formula  space group  functional  result
Mg2AlSbO6  R3, No. 146  ML-r2SCAN  stiffness coefficient c33 330 GPa
matlockite-type barium hydride bromide  -  ML-r2SCAN + spin-orbit coupling  valence-band spin-splitting constant 0.0000 eV Å
Y2Co2Rh  C2/c, No. 15  ML-r2SCAN  transport spin polarization Pt 24 %
Cu2H24C20SN18  P-1  ML-r2SCAN+rVV10  predicted direct band gap 1.44 eV